Machine-learning estimates, not calculations

Q: What does surrogate HSE give for substitutional P paired with Li at an interstitial site in cubic diamond (carbon) (remark: shallow levels aren't counted)?
A: The (+2/0) charge transition level above the VBM is 2.85 eV.

Task: estimate the ML-predicted HSE result for a Ca atom occupying a Zr lattice site paired with a Hf atom occupying a Zr lattice site in monoclinic zirconia (space group P2₁/c, no. 14).
Answer: complex binding energy (energy cost of separating the pair) for neutral defects 0.02 eV

Task: estimate the estimated HSE result for vacancy-assisted diffusion of substitutional Zr on Ga sites in zinc-blende gallium antimonide (net charge 0).
Answer: migration barrier 1.91 eV

Task: estimate the ML-estimated HSE result for a La atom occupying a Zr lattice site paired with a Zn atom occupying a Hf lattice site in HZO (space group Pc, no. 7) (compositionally ordered alloy).
Answer: complex binding energy (energy cost of separating the pair) for La_{Zr}′ + Zn_{Hf}× -> (La_{Zr}-Zn_{Hf})′ 1 eV